According to ML-GGA-PBEsol, Ag5Al2Ba6Ge3Zn2 [P4/mmm, No. 123] has a resistivity at 300 K of 78 μΩ cm.
According to ML-r²SCAN, Zr8Co5N3 [R-3m] has a resistivity at 300 K of 111 μΩ cm.
At the ML-PBEsol + SOC level, Y12Zr3Zn4S3 [C2] shows a resistivity at 300 K of 257 μΩ cm.
According to ML-r²SCAN, Ca2Ge3Zn6 [P-62m, No. 189] has a resistivity at 300 K of 49 μΩ cm.
At the ML-r²SCAN level, Co2Fe3IrNi2Pt2 [P4_2/mnm, No. 136] shows a resistivity at 300 K of 9.7 μΩ cm.
According to ML-GGA-PBEsol, TbMgCo4 [F-43m] has a resistivity at 300 K of 28.5 μΩ cm.
According to ML-r²SCAN, AlBaCaPt [R3m, No. 160] has a resistivity at 300 K of 43.7 μΩ cm.
According to ML-r²SCAN, AlAu4PdRh4Zn4 [Cmmm, No. 65] has a resistivity at 300 K of 8.5 μΩ cm.
According to ML-GGA-PBEsol, MoPt2 [Immm, No. 71] has a resistivity at 300 K of 14.3 μΩ cm.
At the ML-PBEsol + SOC level, AlZnZr [Imma, No. 74] shows a resistivity at 300 K of 37.5 μΩ cm.
According to ML-PBEsol + SOC, La2MgSc [P4/mmm, No. 123] has a resistivity at 300 K of 88 μΩ cm.
According to ML-r²SCAN, Dy2PtSi3 [Imm2, No. 44] has a resistivity at 300 K of 33.3 μΩ cm.